This document contains no calculations or measurements, only machine-learned estimates of what each named method would give. Some random noise has been added.

For the relaxed separation energy per unit area of a layer of Pt(111) on a substrate of α-cristobalite-type SiO2(101) with 11.0 atoms/nm² of F sandwiched between them (remark: not checked against measurements), ML-estimated r2SCAN yields 0.2 J/m2.
The table lists the ML-estimated r2SCAN interface segregation energy (lowest-energy interface site minus semiconductor bulk site) for a substitutional B atom at the interface of Sb on Ge(110) (remark: an idealized interface) as -0.08 eV.
As for the S interstitial as a nearest neighbour of Cd substituting for Cu in cuprite Cu2O, the pair binding strength (energy by which the neutral pair lies below its separate neutral constituents) with ML-estimated HSE06 comes out at 2.4 eV.
Within ML-estimated HSE06, the pairwise binding energy for one Pt atom in an interstitial position as a nearest neighbour of Cu on the Si sublattice in SiGe (F-43m) (remark: all defects neutral) comes to 1.70 eV.
With ML-estimated r2SCAN+rVV10, the work of adhesion (energy per area to part the interface into relaxed surfaces, leaving the impurity where the energy is lower) for Nb(110) deposited over an amount of O equivalent to 1/2 ML on N-ended ε-Fe2N-type Ta2N(-12-11) (remark: this method has passed no lab check, and failed one on pairs that react) is 3.1 J/m2.
Note that the ML-estimated HSE06 defect binding energy (pair and separate parts all uncharged, positive means bound) for Al substituting for Ge and Y substituting for Si in adjacent positions in the SiGe (F-43m) lattice is about 1.07 eV.
Using ML-estimated r2SCAN+rVV10, we find that the relaxed work of separation for an overlayer of Sc(0001) on W2C(111) (ζ-Fe2N structure) with 1.2e15 atoms/cm² of Cr at the buried interface (remark: this method has passed no lab check, and failed one on pairs that react) is 4.2 J/m².
Entry for Sr (fcc) on SiGe(001) with one P atom in place of a host Si atom at the interface (remark: an idealized interface): ML-estimated r2SCAN segregation energy per dopant atom = -2.04 eV.
At the ML-estimated HSE06 level, the pair binding energy (neutral charge states, negative if unbound) for a complex of the Cr interstitial and Mn on the La sublattice at nearest-neighbour separation in La2O3 is 4.0 eV.
In the ML-estimated HSE06 description of substitutional Bi on the Ge site immediately neighbouring a single Zn atom replacing Ge in Ge (Fd-3m), the neutral-pair binding energy (positive when the pair is more stable than its separate neutral parts) is 1.40 eV.
Applied to MoB2(10-14) (rhombohedral MoB2 structure) covered first with 0.67 ML of P and then with AgMg(110) (remark: not checked against measurements), ML-estimated r2SCAN gives the separation energy per unit area (after relaxation, impurity kept on the side that minimizes the energy) as 1.4 J/m².
Estimated interstitial trapping energy (energy before capture minus energy after, neutral charge states throughout) for a single Sn2V defect in Si with H at an interstitial site attached (ML-estimated HSE06): about 2.3 eV.
For a system consisting of interstitial Zn at the interface that Si(111) forms with CuZn (remark: an idealized interface), the ML-estimated r2SCAN minimum segregation energy (interface minus semiconductor interior, at the most favourable site) is about -1.4 eV.
Entry for a single Pt interstitial directly beside substitutional S in Si: ML-estimated HSE06 pair binding energy (neutral charge states, negative if unbound) = 1.3 eV.
For the nearest-neighbour pair of a single As atom replacing Ga and one Fe atom in an interstitial position in zinc-blende GaSb, the pair dissociation energy (energy needed to split the neutral pair into isolated neutral defects) expected from ML-estimated HSE06 is 1.2 eV.
For reference, the ML-estimated HSE06 defect-defect binding energy for the Ca_Ge substitutional defect adjacent to Al substituting for Si in SiGe (remark: all defects neutral) is 0.31 eV.
The ML-estimated HSE06 prediction for the binding energy of polar orthorhombic HfO2 containing a single B interstitial and one B atom in an interstitial position as nearest neighbours (remark: all defects neutral) is -0.6 eV.
